Predictions of a model fitted to DFT for real and hypothetical materials (not calculations):

We ran ML-r2SCAN shifted to the HSE06 gap on K3GaF6 (P2_1/c) and found that its estimated excess of the optical onset over the energy gap is 0.35 eV.
We ran ML-r²SCAN on Nb6PtSi (Pmmm) and found that its localized surface plasmon resonance quality factor −ε_1/ε_2 at 633 nm is 0.2.
When C11Li10CdN2O5 (P-1) is calculated with ML-r2SCAN+rVV10 shifted to the HSE06 gap, the direct contribution to the absorption coefficient at 589 nm is 0 per μm.
We ran ML-r²SCAN on BeZnS2 (Pmc2_1) and found that its polaron binding energy for electrons is 41 meV.
We ran ML-r²SCAN on Sc5SbSe5 (C2/m) and found that its minimum unscreened ħω_p over polarizations is 2.9 eV.
When a film of gold(111) on BaPd(010) is calculated with ML-r2SCAN+rVV10, the Φ(Au) − Φ(BaPd) is 3.0 eV.
When indium(101)/lithium triborate (100), fit 2 is calculated with ML-r2SCAN+rVV10 with HSE06 band edges (remark: this method failed a lab check), the φ_Bp is 5.8 eV.
We ran ML-r2SCAN+rVV10 on VSiS3 (R-3) and found that its bulk modulus of elasticity is 32 GPa.
When Na2NiAg2AuF7 (P6_3mc) is calculated with ML-r²SCAN, the universal anisotropic index is 0.8.
When Y15Ga12ReRu2 (P4/mmm) is calculated with ML-r²SCAN, the absorptive part of the interband relative permittivity at 2 eV is 24.
We ran ML-r²SCAN on Ti3W(AsO4)6 (R3) and found that its vibrational contribution to the free energy at 298 K is 51 meV/atom.
We ran ML-r²SCAN on Mg2CdWN4 (I-42m) and found that its hydrostatic piezoelectric strain coefficient (magnitude) is 0.0 pC/N.
We ran ML-r²SCAN on SrScO(PO4) (C2/c) and found that its Debye characteristic temperature from the first moment of the phonon spectrum is 824 K.
We ran ML-r2SCAN+rVV10 on Zr34S32Si20Ge14 glass (remark: a learned potential made the glass) and found that its average nearest-neighbor bond length is 2.58 angstrom.
When ScBi2O4I (P4/mmm) is calculated with ML-r²SCAN, the cohesive energy with SOC is 4.4 eV atom⁻¹.
When V3SnN (Cmcm) is calculated with ML-r²SCAN, the stiffness coefficient c66 is 82 GPa.
When Gd3LuPa4O16 (P-4m2) is calculated with ML-r2SCAN shifted to the HSE06 gap, the ordinary refractive index at 589 nm is 2.2.
When Sr16Dy2Ga3Cu3 (I4/mmm) is calculated with ML-r²SCAN, the mean interband ε″ (800–2500 nm) is 31.
We ran ML-r²SCAN on Sc4Rh2PtAl (R-3m) and found that its total DOS at the Fermi energy is 0.49 per eV per atom.
When Ge2N3Sn (Pmm2) is calculated with ML-r²SCAN, the mass per unit volume is 5.7 g/cm³.
We ran ML-r2SCAN+rVV10 on Sc5PS4 (I4/mmm) (remark: probably metallic, and in good metals electrons carry most of the heat) and found that its minimum phonon thermal conductivity is 1.3 W/m·K.
We ran ML-r2SCAN+rVV10 on S16H12CoN2O4 (P-1) and found that its stiffness coefficient c33 is 28 GPa.
When MgSb2F12 (P1) is calculated with ML-r2SCAN + SOC, the SOC-induced valence-band spin splitting is 0.6 meV.
We ran ML-r²SCAN on Sr2Ni3CdAs4 (P-4m2) and found that its average sound velocity is 2.8 km/s.
When BaCo2Al (Pmmn) is calculated with ML-r²SCAN, the mean interband ε″ (800–2500 nm) is 24.
When a vacancy on the selenium sublattice (V(Se)) in Ga2AsSe4 (P4/nnc) (in the growth limit that most favours this defect) is calculated with ML-r2SCAN+rVV10 with HSE06 band edges (remark: further charges may be stable), the E_f(q = +2, E_F = E_VBM) is 0.6 eV.
We ran ML-r²SCAN on Rb3ScU2O9 (P-3) and found that its in-plane (ab) hole effective mass is 2.9 mₑ.
We ran ML-DD-r2SCANH with spin-orbit coupling on RaPdO2 (Cmcm) and found that its difference between the lowest direct and fundamental band gaps (E_dir − E_g) in DD-r2SCANH is 0.09 eV.
When Y5Al4Ga (P4/mmm) is calculated with ML-r²SCAN, the stiffness coefficient c33 is 88 GPa.
When Sr2Ca2Mg4TiAu10 (Cm) is calculated with ML-r²SCAN (remark: probably metallic, and in good metals electrons carry most of the heat), the minimum phonon thermal conductivity is 0.47 W/m·K.
When BaN3 (P21/c) (at 300 K) is calculated with ML-r2SCAN+rVV10, the percentage of lattice thermal conductivity from wave-like tunnelling is 16.
When Cs2LaGdO4 (P-3m1) is calculated with ML-r²SCAN, the magnetization M is 0.00 μB per atom.